Machine-learning estimates, not calculations

surrogate r²SCAN+rVV10 gives an Ag(100)/Cu2S(101) stack (remark: this method failed a lab check: work of separation) a work of separation of 1.35 J/m².
surrogate r²SCAN+rVV10 predicts that La(111)/tugarinovite-structured WO2(100) (remark: this method has passed no lab check, and failed one on pairs that react) has a work of separation of 2.24 J/m².
surrogate r²SCAN+rVV10 predicts that a Tl(10-10)/Nb(110) stack has a work of separation of 2.08 J/m².
surrogate r²SCAN+rVV10 gives a TaB(010)/CoB(001) stack a work of separation of 5.59 J/m².
surrogate r²SCAN+rVV10 gives a Th(100)/TiN(100) stack a work of separation of 1.96 J/m².
surrogate r²SCAN+rVV10 predicts that a SrNiF6(11-20)/BeO(11-20) stack has a work of separation of 0.78 J/m².
surrogate r²SCAN+rVV10 gives a Sc3InN(110)/P(010) stack (remark: this method failed a lab check: work of separation) a work of separation of 1.73 J/m².
surrogate r²SCAN+rVV10 gives P6/mmm SrPd5(10-10) on Fm-3m KCl(100) (remark: this method failed a lab check: work of separation) a work of separation of 0.48 J/m².
surrogate r²SCAN+rVV10 gives a Fe(110)/RbSmO2(10-14) stack (remark: this method failed a lab check: work of separation) a work of separation of 1 J/m².
surrogate r²SCAN+rVV10 predicts that a Hf(0001)/Co2FeAl(100) stack has a work of separation of 5.47 J/m².
surrogate r²SCAN+rVV10 gives a Tc(0001)/LuPd(110) stack a work of separation of 3.71 J/m².
surrogate r²SCAN+rVV10 gives I4/mcm Mo2B(001) on P-4m2 CdZnTe2(001) [zincblende (100)] (remark: this method failed a lab check: work of separation) a work of separation of 2.25 J/m².
surrogate r²SCAN+rVV10 gives a LiZn(100)/Ag(100) stack a work of separation of 1.8 J/m².
surrogate r²SCAN+rVV10 gives a TaSi2(10-10)/RbSmSe2(10-14) stack (remark: this method failed a lab check: work of separation) a work of separation of 1.28 J/m².
surrogate r²SCAN+rVV10 predicts that Fm-3m Cu(110) on P-62m SrP(10-10) (remark: this method failed a lab check: work of separation) has a work of separation of 1.85 J/m².
surrogate r²SCAN+rVV10 predicts that a Ca2Si(011)/ferroelectric orthorhombic ZrO2(110) stack has a work of separation of 1.85 J/m².
surrogate r²SCAN+rVV10 gives a PtCoO2(01-12)/YVO4(100) stack (remark: this method failed a lab check: work of separation) a work of separation of 1.18 J/m².
surrogate r²SCAN+rVV10 predicts that a Ta2C(01-11)/KZnF3(110) stack (remark: this method failed a lab check: work of separation) has a work of separation of 1.3 J/m².
surrogate r²SCAN+rVV10 gives a KErS2(0001)/Bi2Te3(0001) stack a work of separation of 0.3 J/m².
surrogate r²SCAN+rVV10 predicts that a Zr5Al3C(0001)/Hf(0001) stack has a work of separation of 3.89 J/m².
surrogate r²SCAN+rVV10 gives a Ta(100)/NbGe2(10-10) stack a work of separation of 4.22 J/m².
surrogate r²SCAN+rVV10 gives a Co2FeAl(111)/MgAg(100) stack a work of separation of 2.96 J/m².
surrogate r²SCAN+rVV10 gives a NbRh3(111)/TiO2(101) (P42/mnm) stack (remark: this method failed a lab check: work of separation) a work of separation of 2.23 J/m².
surrogate r²SCAN+rVV10 predicts that a Pd(110)/Zn2V2O7(021) stack (remark: this method failed a lab check: work of separation) has a work of separation of 1.23 J/m².